All results below come from a machine-learned surrogate that estimates what the named method would give; none is a calculation or measurement. Some random noise has been added.

Method: ML-hybrid DFT (HSE06); property: binding energy Eb for neutral pair from neutral constituents (positive = bound); structure: oxygen-site silicon next to oxygen-site fluorine in tetragonal tin(II) oxide; value: 0.3 eV.
For one hafnium atom in an interstitial position sitting between the Li film and the Si(111) surface (remark: an idealized interface), we find the ML-DFT (r2SCAN) segregation energy (energy change on moving the dopant from inside the semiconductor to its most stable interface site) to be about -0.6 eV.
We report the ML-hybrid DFT (HSE06) pair binding energy for neutral pair from neutral constituents (positive means attraction) for the complex formed by a zinc-for-indium substitution and a carbon interstitial defect (Zn<sub>In</sub>–C<sub>i</sub>) in cubic In<sub>2</sub>O<sub>3</sub> as about 2.2 eV.
For a system consisting of a single fluorine interstitial at an interface site in the CoAl (CsCl type)/Si(100) stack (remark: an idealized interface), the ML-DFT (r2SCAN) interface segregation energy (referenced to the dopant inside the semiconductor, negative if the best interface site attracts it) is -2.7 eV.
Applied to the Ta(110)/TiB(101) interface with aluminum at a coverage of 0.56 ML (remark: this method has passed no lab check, and failed one on pairs that react), ML-r2SCAN+rVV10 gives the work of separation (relaxed separated slabs minus the joined interface, per unit area, with the impurity on its preferred side) as 3.9 J/m^2.
Property: binding energy for neutral defects (positive = bound); system: As on Sc's site next to Ca on Sc's site in cubic Sc2O3 (Ia-3); ML-hybrid DFT (HSE06) value: 4.7 eV.
For an overlayer of Sn(100) on RuB2(210) with chlorine at 9.4 atoms per nm² at the buried interface (remark: not checked against measurements), the ML-DFT (r2SCAN) work of separation (relaxed, with the impurity staying on whichever surface gives the lower energy) is 0.09 J/m^2.
The ML-DFT (r2SCAN) functional places the segregation energy (best interface site versus semiconductor bulk, negative values favour pile-up) for the aluminum-on-Si substitution at the junction of ZrSi2 and Si(110) (remark: an idealized interface) at -1.0 eV.
For tellurium on the Ge sublattice at the Ge(100) face beneath a layer of ZrSi (remark: an idealized interface), we find the ML-DFT (r2SCAN) interface segregation energy to be about -2.71 eV.
